Surrogate-model predictions

Calculations on cubic YIr2(110) on a tetragonal CoPt(101) substrate with estimated r²SCAN+rVV10 yield an ideal work of separation of 3.6 J/m2.